Surrogate-model predictions

Compound, Method, Remark, Result
hexagonal Zr3Al3C5(0001)/orthorhombic PtF4(100) stack, surrogate r2SCAN+rVV10, this method failed a lab check: work of separation, separation work 4.21 J m⁻²
CuZn(110) deposited on B-ended HfB2(0001), surrogate r2SCAN+rVV10, "this method has passed no lab check, and failed one on pairs that react", ideal work of separation (W_sep) 3.44 J m⁻²